rhombohedral Ca$_3$ZrO$_5$ (#160) by ML-DD-r²SCANH → excess of the least direct gap over the band gap by DD-r2SCANH 0.011 eV
monoclinic HgB$_2$Se$_2$S (#8) by ML-DD-r²SCANH with spin-orbit coupling → excess of the least direct gap over the band gap by DD-r2SCANH 0.356 eV